SnMgCu2Te4 [I-42m, #121], Ge incorporated on the Sn sublattice
functional: ML-HSE06
remark: further charges may be stable
donor level (+1/0) above Ev: 0.01 eV

Sc6TeO12 [Pmmm, #47], F incorporated on the O sublattice
functional: ML-r2SCAN with HSE06 band edges
remark: further charges may be stable
donor level (+1/0) above Ev: 3.69 eV

lanthanum oxyselenide [P-3m1, #164], Zr incorporated on the La sublattice
functional: ML-HSE06
remark: further charges may be stable
donor level (+1/0) above Ev: 2.96 eV

PdBaS2 [Cmcm, #63], Ca incorporated on the S sublattice
functional: ML-r2SCAN+rVV10 with HSE06 band edges
remark: further charges may be stable
donor level (+1/0) above Ev: 0.92 eV